These calculated values have been blurred a little, so none is exact

Calculations on interstitial H in cuprite (Cu2O) with approximate HSE06 yield a ε(+1/0) above the valence band maximum of 0.35 eV.
Calculations on the Hf_Zr-La_Zr pair in monoclinic ZrO2 with approximate HSE06 yield an energy gain upon Hf_Zr(0) + La_Zr(0) → Hf_Zr–La_Zr(0) of 0.01 eV.
Calculations on substitutional C on the O site and substitutional F on the O site on neighbouring sites in beta-Ga2O3 (space group C2/m) with approximate HSE06 (remark: the host may rearrange around C_O–F_O(+3); the host may rearrange around C_O(+2)) yield a binding energy (positive if they attract) (C_O(+2) + F_O(+1) → C_O–F_O(+3)) of -0.4 eV.
Calculations on the N interstitial [-3] in HfO2 (space group Pca21) (polar orthorhombic) with approximate r2SCAN (remark: r2SCAN's barrier changed by -0.35 eV from the smaller supercell to the larger, so it may not be converged in the cell's size) yield a hopping barrier for long-range diffusion (along [0 0 1]) of 1.59 eV.
Calculations on the H interstitial next to a vacancy on the Ti sublattice in anatase TiO2 with approximate HSE06 (remark: the host may rearrange around v_Ti(0)) yield a binding energy with the Fermi level at mid-gap of 1.14 eV.
Calculations on the nearest-neighbour configuration of one Si atom in place of a host Hf atom and one Mg atom in place of a host Hf atom in Hf0.5Zr0.5O2 in hafnia's polar orthorhombic form, with Hf and Zr in alternate (001) planes with approximate HSE06 (remark: the host may rearrange around Mg_Hf–Si_Hf(0); the host may rearrange around Mg_Hf(0)) yield a binding energy (positive if they attract) (between neutral defects) of 1.5 eV.
With approximate HSE06, we obtain for the nearest-neighbour configuration of Ge occupying one Al site and a vacancy on the Al sublattice in alpha-Al2O3 (remark: Ge_Al–v_Al(+2) can rearrange into a lower defect; the host may rearrange around Ge_Al–v_Al(+2); Ge_Al–v_Al can rearrange into a lower defect) a transition level above valence band (+2/+1) of 0.25 eV.
Calculations on a complex of a single O atom replacing C and B substituting for C at nearest-neighbour separation in C (space group Fd-3m) with approximate HSE06 yield a fixed-charge binding energy (q = 0) of 2.77 eV.
Calculations on the Si_Al substitutional defect adjacent to O on the N sublattice in wurtzite AlN with approximate HSE06 yield a (0/-1) level measured from the valence band maximum of 5.89 eV.
Calculations on Ge on Y's site next to interstitial O in bixbyite Y2O3 with approximate HSE06 (remark: Ge_Y–O_i(-1) is lower with its parts further apart) yield a -1/-3 level, VBM-referenced of 3.7 eV.
With approximate HSE06, we obtain for the Li_Ga-Li_i complex in hexagonal GaN a 0/-1 transition level relative to the CBM (downward) of 2.69 eV.
With approximate HSE06, we obtain for one Si atom in place of a host In atom with Mo on the In sublattice as its nearest neighbour in bixbyite In2O3 (space group Ia-3) a complex binding energy for total charge +3 of -0.48 eV.
Calculations on an empty C lattice site as a nearest neighbour of the C vacancy in 4H-SiC (space group P63mc) with approximate HSE06 yield a neutral-state association energy of 2.14 eV.
With approximate r2SCAN, we obtain for Fe on Sc moving with a neighbouring V_Sc [-3] in bixbyite Sc2O3 (unpaired electrons: 5) a hopping barrier for long-range diffusion (in all three dimensions) of 1.88 eV.
Calculations on Re on Mo's site next to Se on S's site in 2H-MoS2 with approximate HSE06 (remark: the donor level of Re_Mo is probably too deep) yield a defect-pair binding energy for Re_Mo(0) + Se_S(0) + e⁻ → Re_Mo–Se_S(-1) of -0.11 eV.
With approximate HSE06, we obtain for Mg at a site normally held by Al next to Ca on the La sublattice in rhombohedral LaAlO3 (space group R-3c) a transition level above valence band (0/-2) of 1.37 eV.
With approximate HSE06, we obtain for the nearest-neighbour configuration of Cl on the Se sublattice and the H interstitial in 2H-WSe2 a (0/-1) level measured from the valence band maximum of 0.85 eV.
With approximate HSE06, we obtain for the O vacancy next to a vacancy on the Sn site in rutile SnO2 (space group P42/mnm) (remark: v_O–v_Sn(+2) can rearrange into a lower defect; the host may rearrange around v_O–v_Sn(+2); a lower state of v_O–v_Sn(+2) may be missing; v_O–v_Sn can rearrange into a lower defect; v_Sn(0) can rearrange into a lower defect; the host may rearrange around v_Sn(0); v_Sn can rearrange into a lower defect) a complex binding energy, v_O(+2) + v_Sn(0) → v_O–v_Sn(+2) of 1.78 eV.
With approximate HSE06, we obtain for the Ti_Hf-Y_Hf complex in zircon-type HfSiO4 an association energy for Ti_Hf(0) + Y_Hf(-1) → Ti_Hf–Y_Hf(-1) of -0.19 eV.
With approximate HSE06, we obtain for a nearest-neighbor pair of a Mg atom occupying a Si site and Al substituting for Si in alpha-quartz SiO2 (space group P3221) a distance of the -1/-2 level below the conduction band of 4.72 eV.
Calculations on the 1NN complex of P at a site normally held by Ge with the Si-on-Ge substitution in quartz-type GeO2 with approximate HSE06 yield a E_B (neutral) of 0.33 eV.
With approximate HSE06, we obtain for Si(i) in charge state 0 in YF3 (orthorhombic) a migration barrier (along [0 1 0]) of 0.65 eV.